Estimates, from a fitted model

For each compound: ML-estimated longitudinal wave velocity [km/s]; ML-estimated characteristic Debye temperature [K]; ML-estimated highest optical phonon frequency [cm-1]
Mg<sub>2</sub>Si<sub>0.3588</sub>Sn<sub>0.0312</sub>Ge<sub>0.6</sub>Bi<sub>0.01</sub> 6.4, 484, 285
In0.9Ge0.1 2.61, 118, 123
KBr<sub>0.03</sub>N<sub>0.97</sub>O<sub>3</sub> 3.45, 247, 1407
Sr<sub>2</sub>P<sub>7</sub>Co<sub>12</sub> 6.3, 455, 431